Neural-network predictions for materials that may not exist (not calculations)

amorphous N34Si53Fe13 at 2.802 g/cm³ / ML-r²SCAN (remark: a learned potential made the glass) / low-frequency dielectric constant 14
glassy Hf₀.₇₄Si₀.₁₇La₀.₀₉O₁.₉₅₅ / ML-r²SCAN (remark: a learned potential made the glass) / low-frequency dielectric constant 16
glassy Te₀.₄₉In₀.₃₅B₀.₁₆O₁.₇₄₅ / ML-r²SCAN (remark: a learned potential made the glass) / low-frequency dielectric constant 15
glassy S₄₉Se₃₉Si₁₂ / ML-r²SCAN (remark: a learned potential made the glass) / low-frequency dielectric constant 5.5